Estimates from a network trained on simulations for real and hypothetical materials (not calculations).

* WNi4 on 4H-SiC(0001): ML-r²SCAN with HSE06 band edges (remark: this method failed a lab check) electron barrier 1.5 eV
* HfPd3 deposited on 3C-SiC(100): ML-r²SCAN with HSE06 band edges (remark: this method failed a lab check) electron barrier 0.7 eV
* ZrCr2 deposited on InP(110): ML-r²SCAN with HSE06 band edges (remark: this method failed a lab check) electron barrier 0.3 eV
* V5Si3 deposited on β-Ga2O3(001): ML-r²SCAN with HSE06 band edges (remark: this method failed a lab check) electron barrier 0.2 eV
* MgAg on GaAs(001): ML-r²SCAN with HSE06 band edges (remark: this method failed a lab check) electron barrier 0.5 eV
* HfGa3 on InP(001): ML-r²SCAN with HSE06 band edges (remark: this method failed a lab check) electron barrier 0.3 eV
* MgPd deposited on ZnO(10-10): ML-r²SCAN with HSE06 band edges (remark: this method failed a lab check) electron barrier -0.1 eV
* Sm deposited on ZnO(0001): ML-r²SCAN with HSE06 band edges (remark: this method failed a lab check; 4f levels left out) electron barrier 0.0 eV
* Mo2N deposited on Si(110): ML-r²SCAN with HSE06 band edges (remark: this method failed a lab check) electron barrier 0.5 eV
* V3Pt deposited on GaP(110): ML-r²SCAN with HSE06 band edges (remark: this method failed a lab check) electron barrier 1.2 eV
* TiRu deposited on InAlP2(001): ML-r²SCAN with HSE06 band edges (remark: this method failed a lab check) electron barrier 1.0 eV
* CoGa3 deposited on AlN(10-10): ML-r²SCAN with HSE06 band edges (remark: this method failed a lab check) electron barrier 2.7 eV